Surrogate-model predictions (not simulated directly):

crystal  space group  case  theory  remark  (+1/0) level relative to the valence band maximum [eV]
Sn3N4  Fd-3m  Ir on Sn's site  ML-HSE06  further charges may be stable  1.3
Sr$_{3}$Mn$_{2}$Zn$_{2}$As$_{4}$ (strontium manganese zinc arsenide)  P-3m1  Ba$_{\mathrm{Mn}}$ defect  ML-r2SCAN with HSE06 band edges  further charges may be stable  0.2
Cs$_{2}$Bi$_{2}$ZnS$_{5}$ (cesium bismuth zinc sulfide)  Cccm  V$_{\mathrm{S}}$ defect  ML-r2SCAN+rVV10 with HSE06 band edges  further charges may be stable  1.5
La2WO6  Pmn21  N on O's site  ML-HSE06  further charges may be stable  1.7
Ba$_{8}$In$_{8}$O$_{19}$ (barium indium oxide)  Cm  F$_{\mathrm{O}}$ defect  ML-r2SCAN with HSE06 band edges  further charges may be stable  2.1
Ga$_{2}$Se$_{2}$S  P1  S$_{\mathrm{Se}}$ defect  ML-r2SCAN+rVV10 with HSE06 band edges  further charges may be stable  0.1
ZnSiTa$_{2}$O$_{8}$  P-1  Al$_{\mathrm{Zn}}$ defect  ML-HSE06  further charges may be stable  4.6
NaCuTiS3  Pnma  Zr on Ti's site  ML-r2SCAN with HSE06 band edges  further charges may be stable  0.1
Na$_{2}$GaAlSe$_{4}$ (sodium gallium aluminum selenide)  I-4  Se$_{\mathrm{Ga}}$ defect  ML-r2SCAN+rVV10 with HSE06 band edges  further charges may be stable  1.1
Cs$_{2}$LiSc$_{3}$F$_{12}$ (cesium lithium scandium fluoride)  R-3m  F$_{\mathrm{i}}$ defect  ML-r2SCAN with HSE06 band edges  further charges may be stable  1.4
strontium trisulfide (SrS$_{3}$)  P-42$_{1}$m  Bi$_{\mathrm{S}}$ defect  ML-HSE06  further charges may be stable  0.8
calcium metagermanate garnet  -  Sb$_{\mathrm{Ge}}$ defect  ML-r2SCAN with HSE06 band edges  further charges may be stable  3.9
SnTeSe4  C2/m  Se on Sn's site  ML-DD-RSH-CAM  further charges may be stable  0.0
NaInGa$_{2}$P$_{3}$ (sodium indium gallium phosphide)  C2/m  Na$_{\mathrm{P}}$ defect  ML-r2SCAN+rVV10 with HSE06 band edges  further charges may be stable  0.4
ordered In$_{0.5}$Ga$_{0.5}$N  I-42d  Fe$_{\mathrm{Ga}}$ defect  ML-r2SCAN with HSE06 band edges  further charges may be stable  0.6
In$_{2}$Ag$_{2}$TeSe$_{3}$  C2  F$_{\mathrm{Te}}$ defect  ML-r2SCAN+rVV10 with HSE06 band edges  further charges may be stable  0.9